Machine-learning estimates for known or invented materials (not first-principles results).

With ML-r2SCAN, we obtain for an Ag3Sn/GaN(0001) Schottky junction an interfacial energy γ of 1.35 J m-2. Calculations on a ScIr2/GaN(0001) Schottky junction with ML-r2SCAN yield an interfacial energy γ of 0.74 J m-2. Calculations on an ErSb/GaN(0001) Schottky junction with ML-r2SCAN yield an interfacial energy γ of 0.54 J m-2. With ML-r2SCAN, we obtain for a ScAl3/F-terminated diamond(111) Schottky junction an interfacial energy γ of -4.62 J m-2. With ML-r2SCAN, we obtain for a WIr3/β-Ga2O3(-201) Schottky junction an interfacial energy γ of 2.58 J m-2. With ML-r2SCAN, we obtain for RuO2 on AlGaSb2(001) an interfacial energy γ of -4.16 J m-2. Calculations on an YGa/diamond(001) Schottky junction with ML-r2SCAN yield an interfacial energy γ of 3.39 J m-2. With ML-r2SCAN, we obtain for a LaOs2/Ga2AsP(001) Schottky junction an interfacial energy γ of -1.21 J m-2.